| formula | space group | case | functional | remark | result |
|---|---|---|---|---|---|
| triclinic Ag6SiF12 | P-1, no. 2 | (001) surface, from the bulk band edges | ML-r2SCAN meta-GGA | - | ionization energy 6.60 eV |
| monoclinic La3CuO6 | P2/m, no. 10 | - | ML-r2SCAN+U | - | shear modulus 54 GPa |
| orthorhombic AgFe2S3 | Cmce, no. 64 | Fe antisite on the Ag site (Fe_{Ag}) | ML-r2SCAN+rVV10 with HSE06 band edges | further charges may be stable | (+/0) thermodynamic transition level above the valence band edge 1.20 eV |
| orthorhombic Hf2SnS6 | Pbcn, no. 60 | neutral missing S atom (v_{S}), S-rich limit | ML-r2SCAN meta-GGA | - | E_f 1.77 eV |
| monoclinic SiB4CP4 | Cm, no. 8 | - | ML-r2SCAN meta-GGA | - | direction-averaged phonon thermal conductivity of the isotopically pure crystal at 300 K from the Boltzmann transport equation with r2SCAN 232 W m⁻¹ K⁻¹ |
| interface between titanium nitride (001) and zinc tungstate (010) | - | - | ML-r2SCAN+rVV10 with HSE06 band edges | - | n-type SBH 0.16 eV |
| amorphous Ga66Sn34 oxide | - | - | ML-r2SCAN meta-GGA | a learned potential made the glass | ε(0) 12.8 |
| CsMgMnCr2F13 | P63/mmc | - | ML-HSE06 hybrid DFT | - | high-frequency dielectric constant 2.23 |
| Pb3MgBr8 | R-3m | - | ML-r2SCAN+rVV10 | - | effective mass of a hole (m*_h) 1.68 m0 |
| TaB2 on CdTe(110) | - | - | ML-r2SCAN meta-GGA | - | γ_int 1.35 J m-2 |
| ScIrCu | Cmcm | - | ML-r2SCAN meta-GGA | - | bulk elastic modulus 164 GPa |
| hexagonal Mn4GeN2Se | P-6m2, no. 187 | - | ML-HSE06 hybrid DFT | - | estimated bandgap 0.04 eV |